Surrogate-model predictions

According to surrogate DFT-HSE06, a nitrogen–silver defect pair (NAs–AgGa) in zinc blende GaAs (remark: shallow levels aren't counted) has a (2−/−) thermodynamic transition level above the valence band edge of 0.55 eV.
At the ML-estimated DFT-r2SCAN level, migration of the nitrogen interstitial in zircon-type HfSiO4 in I41/amd (charge state +1) shows a migration barrier of 1.8 eV.
According to ML-DFT-HSE06, N on O's site next to interstitial Li in α-Al2O3 in R-3c has a binding energy Eb (neutral pair from neutral constituents, > 0 is attractive) of 5.9 eV.
At the ML-estimated DFT-r2SCAN level, Si migration by the vacancy mechanism in GaP in F-43m (zinc-blende, on Ga's site, paired with a vacancy of Ga, charge -2) shows a migration barrier of 2.55 eV.
At the ML-estimated DFT-HSE06 level, a nitrogen–nitrogen defect pair (N_i–N_i) in monoclinic HfO2 (remark: shallow levels aren't counted) shows a (0/2+) thermodynamic transition level below the conduction band edge of 3.34 eV.
According to surrogate DFT-HSE06, a chlorine–gold defect pair (Cl_i–Au_Si) in diamond cubic Si has a binding energy Eb (Au_Si^{-} + Cl_i^{+} ⇌ (Au_Si-Cl_i)^{0}, > 0 is attractive) of 1.25 eV.
At the estimated DFT-HSE06 level, a fluorine–arsenic defect pair (FO–AsSi) in sinoite (Si2N2O) shows a binding energy Eb (EF = Ev + Eg/2, > 0 is attractive) of 2.02 eV.
At the ML-predicted DFT-HSE06 level, As on C's site next to interstitial Cr in C in Fd-3m (remark: shallow levels aren't counted) shows a (−/0) thermodynamic transition level below the conduction band edge of 0.65 eV.